Estimates, from a fitted model

For each compound: ML-estimated refractive index n; ML-estimated elastic modulus [GPa]; ML-estimated Debye temperature Θ_D [K]
NaCaAs0.95P0.05O4: 1.6 89 445
CaAlKF$_{6}$: 1.4 72 424
Hg$_{2}$Cd$_{3}$Li$_{2}$SO$_{9}$: 1.9 66 257
Li$_{7.76}$Ag$_{0.24}$GeO$_{6}$: 1.7 118 641
MnCa$_{3}$Cl$_{2}$O$_{4}$: 1.9 79 376
Si$_{3}$Nd$_{4}$O$_{12}$: 1.9 160 457
PrSc3S6: 2.8 99 361
NiLiF$_{3}$: 1.5 110 522